Machine-learning estimates, not calculations

According to ML-r2SCAN+rVV10, InTaO4(010) (P2/c)/MgCN2(01-12) (R-3m) has a separation work of 1.17 J m⁻².
At the ML-r2SCAN+rVV10 level, BaMg2Bi2(0001) (P-3m1)/ZnTe(111)B (F-43m) shows a separation work of 0.71 J m⁻².
At the ML-r2SCAN+rVV10 level, PdCoO2(01-15) (R-3m)/BeS(100) (F-43m) (remark: this method failed a lab check: work of separation) shows a separation work of 2.15 J m⁻².
At the ML-r2SCAN+rVV10 level, Ti5Al2C3(0001) (R-3m)/WN(0001) (P-6m2) shows a separation work of 6.52 J m⁻².
According to ML-r2SCAN+rVV10, PtCoO2(0001) (R-3m)/Li(110) (Im-3m) has a separation work of 5.03 J m⁻².
At the ML-r2SCAN+rVV10 level, TiIr3(100) (Pm-3m)/PbSb2O6(10-12) (P-31m) (remark: this method failed a lab check: work of separation) shows a separation work of 2.96 J m⁻².
According to ML-r2SCAN+rVV10, SrPd2(100) (Fd-3m)/Tm(10-10) (P6_3/mmc) has a separation work of 3.04 J m⁻².
According to ML-r2SCAN+rVV10, Ta3N5(110) (Cmcm)/Bi2GeO5(100) (Cmc2_1) has a separation work of 1.66 J m⁻².